Machine-learning estimates, not calculations

sapphire (Al2O3), C_Al-F_i / surrogate HSE (remark: shallow levels aren't counted) / trap depth E_c − E_t (-2/-4): 1.37 eV